Surrogate-model predictions

ML-r²SCAN+rVV10 predicts that a rhombohedral Al2O3(0001)/hexagonal LaSeF(0001) junction has an ideal work of separation (W_sep) of 1.45 J/m².